compound & space group & functional & plasma frequency ωp [eV] \\
\hline
monoclinic BaIn2Sn3 & C2/m & ML-r²SCAN & 3.64 \\
orthorhombic La4Pt2Bi & Cmcm & ML-r²SCAN & 2.01 \\
rhombohedral AgAu5Zn4 & R3 & ML-r²SCAN & 7.06 \\
orthorhombic Ca6Mg5Ga & Immm & ML-r²SCAN & 4.41 \\
cubic La12Ni6Ga & Im-3 & ML-r²SCAN & 2.05 \\
rhombohedral La4Hf3Al3CuIr8Pd & R3 & ML-r²SCAN & 2.42 \\
monoclinic AgSnB2Pd6Rh6 & P21/m & ML-r²SCAN & 3.38 \\
Mg2Co3Si & P63/mmc & ML-r²SCAN & 2.80 \\
hexagonal Zr3SiB5 & P-62m & ML-r²SCAN & 4.42 \\
orthorhombic Ba4PtZn3 & Pmm2 & ML-r²SCAN & 2.75 \\
tetragonal BaCa2Pd2 & I4/mmm & ML-r²SCAN & 2.75 \\
rhombohedral Zr2SnP & R3m & ML-r²SCAN & 4.17 \\
cubic Sr2HfIrO6 & Fm-3m & ML-r²SCAN & 2.19 \\
orthorhombic MnIrAs2 & Pmc21 & ML-r²SCAN & 2.45 \\
LiSi3B2 & Cm & ML-r²SCAN & 3.77 \\
hexagonal LaFe2Al9 & P6/mmm & ML-r²SCAN & 2.34 \\